# Neural-network predictions for real and hypothetical materials (not calculations)

amorphous Si7Ga4Se84Te5 was studied in ML-r2SCAN+D3 (remark: a learned potential made the glass), where its predicted E<sub>g</sub> excluding tail states equals 1.49 eV.
triclinic Nd<sub>4</sub>PdO<sub>7</sub>(02-1) surface in P-1 was studied in ML-r2SCAN meta-GGA (remark: 4f levels left out), where its ionization energy equals 4.83 eV.
monoclinic CaV(AsO<sub>4</sub>)<sub>2</sub> in C2/m was studied in ML-r2SCAN+U, where its heat of formation equals -2.09 eV per atom.
Within an ML model of the study of adsorption in HSE06 (starting from r2SCAN+rVV10's structures), orthorhombic cobalt(II) telluride(100) surface in Pnma is found to have a DFT-HSE06 adsorption energy of atomic sulfur of 0.02 eV.
Within ML-r2SCAN meta-GGA, ZnGa2Sn2 in P4/mbm is found to have a predicted E<sub>g</sub> of 0.00 eV.
A Sb substitutional on Se (Sb<sub>Se</sub>) in cubic BiRhSe in P2<sub>1</sub>3 was studied in ML-r2SCAN with HSE06 band edges (remark: further charges may be stable), where its acceptor ionization energy (0/-) equals 0.00 eV.
H10C13S2N2O2 in Cc was studied in ML-r2SCAN+rVV10, where its heat of formation equals -0.04 eV per atom.
Fr2Pb2Ge2O7 in P-3m1 (at 300 K) was studied in ML-r2SCAN meta-GGA, where its κ<sub>lat</sub> without phonon-isotope scattering equals 1.25 W/m-K.
Within ML-r2SCAN meta-GGA, a neutral Sn-site vacancy (V<sub>Sn</sub>) in rhombohedral zinc metastannate in R3c (Sn-rich chemical potentials) is found to have an energy of formation of 10.62 eV.
Within ML-r2SCAN+rVV10 with HSE06 band edges, a Fe substitutional on Sc (Fe<sub>Sc</sub>) in monoclinic BiScS<sub>3</sub> in P2<sub>1</sub>/m (remark: further charges may be stable) is found to have an acceptor ionization energy (0/-) of 0.83 eV.
Within an ML model of the study of adsorption in HSE06 (starting from r2SCAN's structures), the (10-10) surface of Na2LiSi3B3 in P63/mcm is found to have a DFT-HSE06 adsorption energy of atomic fluorine of -1.83 eV.
A neutral Cd vacancy in CdErSbS in R3m (Cd-rich) was studied in ML-r2SCAN+rVV10, where its energy of formation equals 0.89 eV.
Within ML-r2SCAN with HSE06 band edges, a C substitutional on P (C<sub>P</sub>) in tetragonal zinc tin phosphide in I-42d (remark: further charges may be stable) is found to have an acceptor ionization energy (0/-) of 0.02 eV.
An isolated Ru impurity in ω-hafnium was studied in ML-r2SCAN meta-GGA, where its enthalpy of solution from the pure element equals 0.36 eV.
Within ML-r2SCAN meta-GGA, hexagonal Ti<sub>5</sub>NbZn<sub>6</sub>Pd<sub>8</sub>(11-22) surface in P-6m2 is found to have a surface energy of 1.69 J m-2.
the K<sub>0.5</sub>Na<sub>0.5</sub>Ta<sub>0.5</sub>Sb<sub>0.5</sub>O<sub>3</sub>–NaSbO<sub>3</sub> heterointerface, pseudomorphic on SrTiO<sub>3</sub>(001) was studied in an ML model of a dielectric-dependent hybrid + spin-orbit coupling (remark: this method failed a lab check), where its electron barrier from K<sub>0.5</sub>Na<sub>0.5</sub>Ta<sub>0.5</sub>Sb<sub>0.5</sub>O<sub>3</sub> into NaSbO<sub>3</sub> equals -2.37 eV.
Within ML-r2SCAN meta-GGA, ScSi on InP(001) is found to have a γ<sub>int</sub> of -0.32 J m-2.
tetragonal Nb<sub>3</sub>Pd(102) surface in P4/mmm was studied in ML-r2SCAN meta-GGA, where its work function Φ equals 4.27 eV.
Within ML-r2SCAN+rVV10, triclinic Na<sub>5</sub>P<sub>3</sub>O<sub>10</sub>·6H<sub>2</sub>O in P-1 is found to have a predicted E<sub>g</sub> of 5.51 eV.
Ca2GaNbO6 in Fm-3m was studied in ML-r2SCAN meta-GGA, where its r2SCAN electronic dielectric constant equals 4.41.
trigonal K<sub>6</sub>SeO<sub>2</sub> in P31m was studied in ML-r2SCAN+rVV10, where its hole effective mass m<sub>p</sub>* equals 13.0 m_0.
VO<sub>4</sub> (2L) was studied in ML-r2SCAN+rVV10 (remark: this method failed a lab check), where its work of adhesion equals 0.335 J m-2.
Within ML-r2SCAN+rVV10, the cubic DyH<sub>2</sub>(111)/orthorhombic Cu<sub>2</sub>MgSiS<sub>4</sub>(010) interface (remark: this method failed a lab check) is found to have an interfacial work of separation of 0.95 J m-2.
melt-quenched amorphous SiO<sub>2</sub>/Al<sub>2</sub>O<sub>3</sub>-doped SnO<sub>2</sub> (13.4 mol% SiO<sub>2</sub> and 3.1 mol% Al<sub>2</sub>O<sub>3</sub>) was studied in ML-r2SCAN+rVV10 (remark: a learned potential made the glass), where its modulus of elasticity in tension equals 118 GPa.
tetragonal Ta<sub>7</sub>VFe<sub>8</sub>Pb<sub>16</sub>O<sub>48</sub> in I-4m2 was studied in ML-r2SCAN+U, where its conduction-band effective mass equals 6.6 m_0.
the Al<sub>3</sub>Sc(111)/Zr-terminated orthorhombic perovskite-type CaZrO<sub>3</sub>(010) interface was studied in ML-r2SCAN+rVV10 with HSE06 band edges, where its n-type barrier height equals 1.63 eV.
Within ML-HSE06 hybrid DFT, monoclinic Mg<sub>5</sub>Ta<sub>3</sub>C<sub>2</sub>S<sub>7</sub>Cl<sub>13</sub>(10-1) surface in P2<sub>1</sub>/m (from the bulk band edges) is found to have an ionization energy of 6.43 eV.
Within ML-r2SCAN meta-GGA, monoclinic cadmium pyrotantalate in C2/m (remark: without LO-TO splitting) is found to have an ω<sub>max</sub>(Γ) of 932 cm⁻¹.
melt-quenched amorphous Lu<sub>2</sub>O<sub>3</sub>-doped ZrO<sub>2</sub> (7 mol% Lu<sub>2</sub>O<sub>3</sub>) was studied in ML-r2SCAN with HSE06's shift (remark: a learned potential made the glass; this method failed a lab check), where its predicted optical band gap (Tauc) equals 5.10 eV.
tetragonal YOs<sub>4</sub>Si<sub>2</sub> in P4<sub>2</sub>/mnm was studied in ML-r2SCAN meta-GGA, where its heat of formation equals -0.48 eV per atom.
A N substitutional on S (N<sub>S</sub>) in monoclinic NbS<sub>4</sub> in C2/c was studied in ML-HSE06 hybrid DFT (remark: further charges may be stable), where its acceptor ionization energy (0/-) equals 0.87 eV.
orthorhombic neodymium(III) telluride(001) surface in Pnma (from the bulk band edges) was studied in ML-r2SCAN+rVV10 (remark: 4f levels left out), where its ionization energy equals 4.55 eV.